Estimates for ideal, clean interfaces

Formula; Theory; Work of separation [J m⁻²]
Fm-3m Mg2Si(110) on F-43m BeSe(110); surrogate r2SCAN+rVV10; 0.5
hexagonal WN (10-10)/TaN (11-20) (P-62m); surrogate r2SCAN+rVV10; 2.9
cubic Co2MnSi (111)/body-centered cubic Mo (111); surrogate r2SCAN+rVV10; 4.8
hexagonal TaB2 (0001)/L12-ordered CuAu3 (111); surrogate r2SCAN+rVV10; 3.9
ζ-Fe2N-type W2C (010)/cubic TiC (100); surrogate r2SCAN+rVV10; 3.7
orthorhombic V3B4 (112)/hexagonal LaCu2 (10-11); surrogate r2SCAN+rVV10; 3
hexagonal CuScO2 (11-20)/cubic AlP (100); surrogate r2SCAN+rVV10; 2.2
I4/mcm Ir3Si(101) on I4/mcm W5Si3(101); surrogate r2SCAN+rVV10; 4.9